Crystal	Method	Remark	Unrelaxed work of separation [J/m²]
a-Al<sub>2</sub>O<sub>3</sub> with a crystalline W<sub>3</sub>MoN<sub>4</sub> metal gate, with 2 interfacial O atoms per nm²	ML-r2SCAN	a learned potential made the glass	2.35
a-HfO<sub>2</sub> with a largely disordered MgRu metal gate	ML-r2SCAN	a learned potential made the glass	3.50
a-ZrO<sub>2</sub> with a crystalline OsRh metal gate, with 7 interfacial O atoms per nm²	ML-r2SCAN	a learned potential made the glass	1.67
a-HfO<sub>2</sub> with an AuCa metal gate, with 2 interfacial O atoms per nm²	ML-r2SCAN	a learned potential made the glass	2.75
Ir3Ta on amorphous Al2O3 with 2 O/nm² between them	ML-r2SCAN	a learned potential made the glass	2.37
a-Al<sub>2</sub>O<sub>3</sub> with a largely disordered BaPb metal gate	ML-r2SCAN	a learned potential made the glass	1.84
a-Al<sub>2</sub>O<sub>3</sub> with a crystalline Zr<sub>3</sub>MoN<sub>4</sub> metal gate	ML-r2SCAN	a learned potential made the glass	1.78
a-ZrO<sub>2</sub> with a crystalline Ir<sub>3</sub>Be metal gate	ML-r2SCAN	a learned potential made the glass	2.21
a-Al<sub>2</sub>O<sub>3</sub> with a Bi<sub>3</sub>Cu metal gate	ML-r2SCAN	a learned potential made the glass	0.18
a-HfSiO<sub>4</sub> with a HfNi metal gate	ML-r2SCAN	a learned potential made the glass	2.47
a-ZrO<sub>2</sub> with a SbW metal gate	ML-r2SCAN	a learned potential made the glass	0.26
a-ZrO<sub>2</sub> with a crystalline Nb<sub>3</sub>Pt metal gate, with 4.5 interfacial O atoms per nm²	ML-r2SCAN	a learned potential made the glass	3.62